Surrogate-model predictions

We ran ML-hybrid DFT (HSE06) on a Sc atom occupying a Hf lattice site adjacent to N in an interstitial position (Sc_Hf–N_i) in monoclinic HfO4Zr [#7] (chemically ordered alloy) and found that its binding energy (positive if they attract) (Fermi level at mid-gap) is -0.02 eV.